{"compound": "Mg2Sc2Te5", "space_group": "Pmmn", "system": "scandium vacancy diffusion, ion charge: 1, path: the easiest", "method": "ML-r2SCAN on a learned potential's paths", "migration energy ΔEm [eV]": 1.3}